Surrogate-model predictions

1. monoclinic HfO2 (P21/c), C on the Hf sublattice adjacent to S substituting for O: ML-predicted HSE06 pair binding energy (C_Hf(0) + S_O(+2) → C_Hf–S_O(+2)) 3.12 eV
2. 4H-SiC, Sn substituting for Si immediately neighbouring a single Ti atom replacing Si: ML-HSE06 binding energy, neutral complex from neutral partners -0.01 eV
3. diamond-cubic Ge (Fd-3m), In_Ge-N_i pair: estimated HSE06 binding energy (positive if they attract) (between neutral defects) 1.02 eV
4. monoclinic ZrO2 (P21/c), gallium at an oxygen site next to tin at a zirconium site: ML-predicted HSE06 fixed-charge binding energy for Ga_O(-2) + Sn_Zr(-2) → Ga_O–Sn_Zr(-4) -0.1 eV
5. corundum (Al2O3), Ge occupying one Al site adjacent to substitutional Sn on the Al site: estimated HSE06 binding energy (positive if they attract) (Ge_Al(+1) + Sn_Al(+1) → Ge_Al–Sn_Al(+2)) -0.45 eV
6. α-quartz SiO2, Cu_i interstitial paired with an extra, interstitial Fe atom: ML-estimated HSE06 binding energy (positive if they attract) (Cu_i(+1) + Fe_i(0) → Cu_i–Fe_i(+1)) 0.5 eV